ML estimates (not simulated directly):

We ran ML-r2SCAN on BaTi3Nb4O17 (P1) (at 300 K) and found that its heat-capacity-weighted phonon–phonon linewidth in per cent of frequency is 3.9.

We ran ML-r²SCAN+rVV10 on CsEr2Ag3Te5 (Cmcm) (300 K) and found that its heat-capacity-weighted phonon–phonon linewidth in per cent of frequency is 5.2.

We ran ML-r2SCAN on Sc2W3O12 (C2/c) (300 K) and found that its heat-capacity-weighted phonon–phonon linewidth in per cent of frequency is 2.5.

When BaSrCaO3 (Cmcm) (at 300 K) is calculated with ML-r2SCAN, the heat-capacity-weighted phonon–phonon linewidth in per cent of frequency is 4.2.